Please note that all values here are machine-learned estimates of the indicated method's results, not actual calculations or measurements. Some random noise has been added.

Q: What is the ML-predicted r2SCAN dopant segregation energy (positive if the dopant prefers the semiconductor interior to every interface site) for a single Cl interstitial at the interface that SiGe(001) forms with Hf2Si (remark: an idealized interface)? A: about -3.62 eV.
For a system consisting of Mg on a host lattice site placed at the Hf5Sn3-on-SiGe(001) interface (remark: an idealized interface), the ML-predicted r2SCAN interfacial segregation energy is about -3.02 eV.
For a system consisting of the Zn-on-Si substitution in the interfacial region of amorphous Zr0.9Y0.1O1.95/Si(001) (remark: an idealized interface; a learned potential made the glass), the ML-predicted r2SCAN interface segregation energy is -0.23 eV.
The ML-predicted r2SCAN prediction for the segregation energy (dopant energy at the best interface site minus that inside the semiconductor) of a single Cl interstitial at the interface between ScGe and Si(110) (remark: an idealized interface) is -3.5 eV.
When the C interstitial at the interface of Ge(111) with an overlayer of Nb3Ge (remark: an idealized interface) is treated with ML-predicted r2SCAN, the minimum segregation energy (interface minus semiconductor interior, at the most favourable site) is about -4.1 eV.
Note that the ML-predicted r2SCAN segregation energy (minimum dopant energy over interface sites minus its energy within the semiconductor) for P on a host lattice site at the buried interface of amorphous Y2O3-covered SiGe(001) (remark: an idealized interface; a learned potential made the glass) is -0.9 eV.
For a single Sn atom replacing Ge at the Ge(001) face beneath a layer of Tl (hcp) (remark: an idealized interface), we find the ML-predicted r2SCAN segregation energy to be about -0.7 eV.
Result for an interstitial Ag atom sitting between the La (fcc) film and the Si(001) surface (remark: an idealized interface), ML-predicted r2SCAN level, interfacial segregation energy: -2.12 eV.
